Output of a DFT surrogate for possibly hypothetical materials (not simulated directly):

We ran ML-r2SCAN+rVV10 with HSE06 band edges on the Vac_Se defect in As2GeSe4 in R-3m (growth conditions giving the lowest defect formation energy) (remark: further charges may be stable) and found that its formation energy with Fermi level in mid gap is 0.84 eV.
We ran ML-r²SCAN on CuPt3Sr2Sb4 in P-4m2 and found that its estimated band gap is 0.00 eV.